Estimates for ideal, clean interfaces

compound  functional  remark  work of separation [J/m²]
film of In (101) on B-terminated aluminium diboride-type ZrB$_{2}$ (0001)  ML-r2SCAN+rVV10  this method has passed no lab check, and failed one on pairs that react  2.45
Fd-3m LaRu2(100) on Fm-3m CsF(100)  ML-r2SCAN+rVV10  this method failed a lab check: work of separation  0.73
rhombohedral Y$_{2}$C (10$\bar{1}$4)/tetragonal BaO$_{2}$ (001) junction  ML-r2SCAN+rVV10  this method failed a lab check: work of separation  4.69
hexagonal Co (0001)/orthorhombic FeAl$_{3}$Si$_{2}$ (001) junction  ML-r2SCAN+rVV10  -  3.71
film of Ir (111) on Ti-terminated Mn5Si3-type Ti$_{5}$Si$_{3}$ (0001)  ML-r2SCAN+rVV10  this method has passed no lab check, and failed one on pairs that react  4.99
Pm-3m FeCo(110) on P4/mbm Hf3Ge2(100)  ML-r2SCAN+rVV10  -  3.75
film of Al (111) on wurtzite-type BeO (11$\bar{2}$0)  ML-r2SCAN+rVV10  this method failed a lab check: a work of adhesion's change between two substrates  0.45
hexagonal FeSn (0001)/cubic MgAg (110) junction  ML-r2SCAN+rVV10  -  2.36
Fm-3m HfN(100) on Cmcm LaRh(111)  ML-r2SCAN+rVV10  -  1.84
tetragonal Y$_{2}$BiO$_{2}$ (101)/cubic AlAs (110) junction  ML-r2SCAN+rVV10  this method failed a lab check: work of separation  1.05
film of Tl (0001) on A-type sesquioxide-type La$_{2}$O$_{3}$ (0001)  ML-r2SCAN+rVV10  this method failed a lab check: a work of adhesion's change between two substrates  0.46
δ-Ni$_{2}$Si (001)/orthorhombic ScSi (010) junction  ML-r2SCAN+rVV10  -  3.47
P-6m2 MoC(10-10) on P42/mnm CoF2(101)  ML-r2SCAN+rVV10  this method failed a lab check: work of separation  1.03
Fd-3m Bi2Ru2O7(100) on Pbca HfO2(010)  ML-r2SCAN+rVV10  this method failed a lab check: work of separation  1.76
hexagonal Nb$_{3}$Se$_{4}$ (10$\bar{1}$0)/hexagonal WC (10$\bar{1}$0) junction  ML-r2SCAN+rVV10  -  2.02
tetragonal PaAs$_{2}$ (001)/cubic CsHgF$_{3}$ (100) junction  ML-r2SCAN+rVV10  this method failed a lab check: work of separation  2.65
Pm-3n Nb3Pt(111) on P4/mmm NbIr(101)  ML-r2SCAN+rVV10  -  4.5
P4/mbm Nb3B2(111) on Pnma Ni2Ge(101)  ML-r2SCAN+rVV10  -  4.25
Ni(001) on PtSi(111) (MnP structure)  ML-r2SCAN+rVV10  this method has passed no lab check, and failed one on pairs that react  3.75
orthorhombic ScGe$_{2}$ (010)/tetragonal CoSn$_{2}$ (100) junction  ML-r2SCAN+rVV10  -  1.7
hexagonal CdSe (10$\bar{1}$0)/rhombohedral MoS$_{2}$ (0001) junction  ML-r2SCAN+rVV10  -  0.26
film of Sb (0001) on wurtzite-type BeO (10$\bar{1}$0)  ML-r2SCAN+rVV10  this method failed a lab check: a work of adhesion's change between two substrates  0.28
body-centered tetragonal In (101)/trigonal MgBe$_{2}$N$_{2}$ (10$\bar{1}$1) junction  ML-r2SCAN+rVV10  this method failed a lab check: work of separation  0.42
Cmce BaSiN2(010) on P63/m Si3N4(10-10)  ML-r2SCAN+rVV10  -  2.17
Y(0001) on LaOBr(001) (matlockite structure)  ML-r2SCAN+rVV10  this method failed a lab check: a work of adhesion's change between two substrates  0.66
trigonal Ni$_{2}$In$_{3}$ (10$\bar{1}$0)/FeB-type ZrGe (010) junction  ML-r2SCAN+rVV10  -  2.45
bcc Li (100)/L12 HfIr$_{3}$ (100) junction  ML-r2SCAN+rVV10  -  3.57
I4/mmm Pt2Si(101) on P63/mmc ScTe(10-13)  ML-r2SCAN+rVV10  -  2.71
hexagonal AlN (11$\bar{2}$0)/orthorhombic FeP$_{2}$ (001) junction  ML-r2SCAN+rVV10  -  2.46
film of Ti (0001) on CuAl2-type Ta$_{2}$B (101)  ML-r2SCAN+rVV10  this method has passed no lab check, and failed one on pairs that react  4.78
hexagonal Zr$_{5}$Ge$_{3}$ (10$\bar{1}$0)/orthorhombic SiSe$_{2}$ (010) junction  ML-r2SCAN+rVV10  this method failed a lab check: work of separation  2.16
AlB2-type YbSi$_{2}$ (10$\bar{1}$1)/tetragonal Hf$_{5}$Te$_{4}$ (110) junction  ML-r2SCAN+rVV10  -  1.09